# Neural-network predictions (not simulated directly)

With ML-r2SCAN+rVV10, we obtain for Hg3SnSe2F6 (C2/c) an electron effective mass m* of 0.50 m₀.

With an ML model of a learned potential, we obtain for melt-quenched amorphous SiO₂-La₂O₃-Ta₂O₅ (molar ratio 81:16.7:2.4) a specific mass of 3.65 g/cm³.

With ML-DFT (r2SCAN), we obtain for the Al–In antisite pair in ordered In₀.₅Al₀.₅Sb (R3m) (charge: 0) a formation energy of a close antisite pair of -0.11 eV.

Calculations on the Te–Sr antisite pair in ordered SrTe₀.₅Se₀.₅ (P4/mmm) (charge: 0) with ML-r2SCAN+rVV10 yield a formation energy of a close antisite pair of 7.93 eV.

With ML-DFT (r2SCAN), we obtain for LaCoO₃ (C2/c) a rigidity modulus of 64 GPa.

Calculations on AlSb/In0.75Al0.25As0.5Sb0.5 on GaSb(001) with ML-HSE06+SOC (remark: this method failed a lab check) yield a CBO (In₀.₇₅Al₀.₂₅As₀.₅Sb₀.₅ − AlSb) of -0.82 eV.

With ML-DFT (r2SCAN), we obtain for La₂Ni₃CoSi₄ (P-4m2) a formation energy per atom of -0.74 eV atom⁻¹.

With ML-hybrid DFT (HSE06), we obtain for Cs2NaBiTe3 (Pnma) an estimated E_gap of 1.86 eV.

With ML-r2SCAN+rVV10, we obtain for amorphous Si94Ta6 oxide (remark: a learned potential made the glass) a Young's modulus of 67 GPa.

With ML-DFT (r2SCAN), we obtain for Ag₆MgSe₄ (P4₂/nmc) a formation energy per atom of -0.32 eV atom⁻¹.

With ML-r2SCAN+rVV10, we obtain for BiSbS4 (P21/c) an electron effective mass m* of 0.50 m₀.

With ML-DFT (r2SCAN), we obtain for KV₁₀S₁₆ (P2/c) a K0 of 48.0 GPa.

Calculations on Sr2TaCoS6 (C2/m) with ML-DFT (r2SCAN) yield an effective hole mass of 1.17 m₀.

Calculations on Fd-3m La2Zr2O7(110) on Cmc21 Zn2PN3(100) with ML-r2SCAN+rVV10 with HSE06 band edges yield a VBO (La₂Zr₂O₇ − Zn₂PN₃) of -1.41 eV.

With an ML model of a dielectric-dependent hybrid+SOC, we obtain for the junction between β-Al₀.₅In₀.₅GaO₃ and β-(In₀.₁₂₅Ga₀.₈₇₅)₂O₃, strained to β-Al₁.₅In₀.₂₅Ga₀.₂₅O₃ (−201) (remark: this method failed a lab check) a CBO (β-In₀.₂₅Ga₁.₇₅O₃ − β-Al₀.₅In₀.₅GaO₃) of -0.11 eV.

Calculations on melt-quenched amorphous HfO₂-Nb₂O₅-SiO₂ (molar ratio 60.6:29:10.3) with ML-r2SCAN+rVV10 (remark: a learned potential made the glass) yield a Young's modulus of 99 GPa.

With ML-rev-vdW-DF2, we obtain for Sn₃N₂ (R-3m) a formation energy per atom of 0.13 eV atom⁻¹.

Calculations on the CaTiO₃(001)–Cu(001) interface with ML-r2SCAN+rVV10 (remark: this method failed a lab check) yield a work of separation of 1.05 J/m².

With ML-DFT (r2SCAN), we obtain for Li₄Y₃AsS₈ (R-3m) (remark: without LO-TO splitting) a maximum zone-center phonon frequency (no LO-TO splitting) of 339 cm-1.

With ML-HSE06+D3, we obtain for K₂Na₂Al₅Cd₂CuTe₁₂ (Cm) an estimated E_gap of 2.13 eV.

With ML-DFT (r2SCAN), we obtain for the a-SiO₂/thorium oxide/a-HfO₂ heterostructure (remark: a learned potential made the glass; this method failed a lab check; the HfO2 is largely crystalline) a threshold voltage shift ΔVth of -0.413 V.

With ML-r2SCAN+rVV10, we obtain for Ag₄SnTiSe₆ (R3) a formation energy per atom of -0.42 eV atom⁻¹.

With ML-r2SCAN+rVV10, we obtain for CaF₂(111) grown on AlAs(110) (remark: this method failed a lab check) a work of separation of 0.91 J/m².

With ML-r2SCAN with hybrid band edges, we obtain for amorphous Al0.9Zr0.1O1.33N0.15 on monolayer MoS2 (remark: a learned potential made the glass; this method failed a lab check) a conduction band offset (CBO, Al₀.₉Zr₀.₁O₁.₃₃N₀.₁₅ relative to MoS₂) of 2.22 eV.